Estimates from a network trained on simulations for real and hypothetical materials (not calculations)

Crystal, Symmetry, Method, Reflectance dip wavelength [nm]
Al₂HfN₃, P6₃mc, ML-r²SCAN, 508